These calculated values have been blurred a little, so none is exact

{"formula": "monoclinic HfO2", "sg": "P21/c", "case": "Ba on Hf's site next to interstitial Cu", "xc": "approximate hybrid DFT (HSE06)", "remark": "Ba_Hf–Cu_i(+3) may not be converged; the host may rearrange around Ba_Hf–Cu_i(+3); the host may rearrange around Ba_Hf(+1); a lower state of Ba_Hf(+1) may be missing", "association energy for Ba_Hf^{•} + Cu_i^{••} → (Ba_Hf-Cu_i)^{•••} (energy released on pairing) [eV]": 0.09}
{"formula": "3C-SiC", "sg": "F-43m", "case": "O–vacancy pair moving on the Si sublattice, q = 0, unpaired electrons: 2", "xc": "approximate hybrid DFT (HSE06)", "remark": "The search reached its limit of time before it had tried every likely hop, so a lower path is likelier than usual; In r2SCAN the search met a form with two or more host atoms on other elements' sites, 4.7 eV under the path's top; The r2SCAN search in 128 sites also met a path whose top is at only about 6.1 eV; If the spin changes on the way, to 0 unpaired electrons, the barrier in r2SCAN could be as low as 4.90 eV, or lower if opposite spins part; If the spin changes on the way, to 0 unpaired electrons, the barrier in HSE06 could be as low as 5.23 eV, or lower if opposite spins part; In r2SCAN, in the smaller cell, this record's own spin lies at only 5.03 eV at the highest saddle of the path with 0 unpaired electrons", "energy barrier for three-dimensional migration [eV]": 7.2}